Estimated by a model fitted to DFT

According to ML-estimated r2SCAN+rVV10, P-6m2 WC(11-20) on P42/nmc HfO2(100) (remark: this method failed a lab check: work of separation) has a work of separation W$_{sep}$ of 2.53 J/m².
According to ML-estimated r2SCAN+rVV10, Mo$_{3}$B$_{2}$(100) [P4/mbm] deposited on Sb$_{2}$Se$_{3}$(100) [Pnma] (remark: this method failed a lab check: work of separation) has a work of separation W$_{sep}$ of 2.67 J/m².
According to ML-estimated r2SCAN+rVV10, the Al(111)/IrO$_{2}$(101) (rutile structure) interface (remark: this method has passed no lab check, and failed one on pairs that react) has a work of separation W$_{sep}$ of 4.22 J/m².
At the ML-estimated r2SCAN+rVV10 level, LiPb(11-20) [R-3m] deposited on TaN(10-10) [P-6m2] shows a work of separation W$_{sep}$ of 1.22 J/m².
At the ML-estimated r2SCAN+rVV10 level, IrO$_{2}$(100) [P4$_{2}$/mnm] deposited on BeSiN$_{2}$(010) [Pna2$_{1}$] (remark: this method failed a lab check: work of separation) shows a work of separation W$_{sep}$ of 2.05 J/m².
At the ML-estimated r2SCAN+rVV10 level, Os(0001) on KCl(110) (rock salt structure) (remark: this method failed a lab check: a work of adhesion's change between two substrates) shows a work of separation W$_{sep}$ of 0.58 J/m².
According to ML-estimated r2SCAN+rVV10, ZrRh$_{3}$(111) [Pm-3m] deposited on Al$_{2}$TiO$_{5}$(010) [Cmcm] (remark: this method failed a lab check: work of separation) has a work of separation W$_{sep}$ of 1.55 J/m².
According to ML-estimated r2SCAN+rVV10, LiF(100) [Fm-3m] deposited on ThCl$_{4}$(101) [I4$_{1}$/amd] has a work of separation W$_{sep}$ of 0.26 J/m².
According to ML-estimated r2SCAN+rVV10, Im-3m V(100) on Cmc21 WP2(010) has a work of separation W$_{sep}$ of 4.4 J/m².
According to ML-estimated r2SCAN+rVV10, LaSF(001) [P4/nmm] deposited on InSe(0001) [R3m] has a work of separation W$_{sep}$ of 0.23 J/m².
According to ML-estimated r2SCAN+rVV10, NbSb$_{2}$(001) [C2/m] deposited on Pd$_{4}$Se(100) [P-42$_{1}$c] has a work of separation W$_{sep}$ of 3.48 J/m².
At the ML-estimated r2SCAN+rVV10 level, AgScSe$_{2}$(10-10) [P-3m1] deposited on SrTiN$_{2}$(001) [P4/nmm] shows a work of separation W$_{sep}$ of 0.63 J/m².